# ML estimates

* YB2 (11-20) grown on PtGe2 (101): ML-r²SCAN+rVV10 (remark: this method failed a lab check) work of separation 2.7 J/m²